Learned estimates of DFT results for real and hypothetical materials.

At the ML-PBEsol level, HAl2O4 in Fddd shows an incompressibility of 150 GPa.